Machine-learning estimates, not calculations

## 4H-SiC [P63mc], Ge on Si's site next to Sb on C's site
ML-estimated DFT-HSE06 results
E_bind (energy released on pairing) for neutral pair from neutral constituents: -0.14 eV

## ferroelectric orthorhombic hafnium oxide, Mn–H complex (Mn_Hf–H_i)
ML-DFT-HSE06 results
remark: shallow levels aren't counted
(+2/+3) level relative to the valence band maximum: 0.5 eV